Surrogate-model predictions

Compound	Space group	System	Functional	Remark	Result
β-Ga2O3	C2/m	Mo atom occupying a Ga site paired with a Be atom at an interstitial site	estimated HSE06	-	binding energy (positive if they attract) (Mo_Ga(+1) + Be_i(+2) → Mo_Ga–Be_i(+3)) -0.71 eV
zinc-blende ZnS	-	N_S bound to a nearest-neighbour S vacancy in the -1 charge state	surrogate r2SCAN	-	diffusion barrier 2.64 eV
β-Si3N4	P63/m	nearest-neighbour configuration of an extra Fe atom between lattice sites and the C-on-Si substitution	surrogate HSE06	shallow levels aren't counted	+1/0 level, VBM-referenced 2.64 eV
MgO	Fm-3m	Cu interstitial [0], rock-salt	surrogate HSE06	-	diffusion barrier 0.34 eV
rutile GeO2	-	Mg in place of one Ge atom next to Sr on the Ge site	estimated HSE06	shallow levels aren't counted	transition level above valence band (-2/-3) 2.21 eV
SiGe, ordered as zinc blende (the real alloy is random)	-	P on Ge's site next to Se on Ge's site	estimated HSE06	-	binding energy for E_F pinned at mid-gap -0.12 eV
tetragonal ZrO2	-	diffusing As interstitials, q = +3	ML-predicted HSE06	-	migration barrier 1.92 eV
diamond-cubic Ge	-	extra Cu atom between lattice sites adjacent to substitutional P on the Ge site	ML-predicted HSE06	-	energy released by the reaction P_Ge(+1) + Cu_i(+1) → P_Ge–Cu_i(+2) -0.31 eV
Si-I	-	Te_Si-Ti_Si complex	ML-predicted HSE06	-	binding energy (Fermi level at the valence band's top) 0.49 eV
hexagonal GaN	-	nearest-neighbour pair of a single Sc atom replacing Ga and Br substituting for N	ML-predicted HSE06	-	binding energy for Br_N(0) + Sc_Ga(0) → Br_N–Sc_Ga(0) 0.25 eV
TiO2	-	Ti-site Ca with an adjacent Ti vacancy in the -6 charge state, rutile	ML-predicted HSE06	-	diffusion barrier 1.85 eV
NiSi	Pnma	Sn_Si–V_Si complex, orthorhombic	surrogate r2SCAN	-	rate-limiting migration barrier 1.76 eV